Surrogate-model predictions

| crystal | space group | system | theory | remark | result |
|---|---|---|---|---|---|
| monoclinic HfO2 | P21/c | Mn atom at an interstitial site beside Y replacing a Hf atom | ML-HSE06 | shallow levels aren't counted | transition level above valence band (+1/0) 3 eV |
| 4H-SiC | - | Cl substituting for C paired with Pt substituting for Si | ML-estimated HSE06 | shallow levels aren't counted | ε(+3/+2) above the valence band maximum 0.02 eV |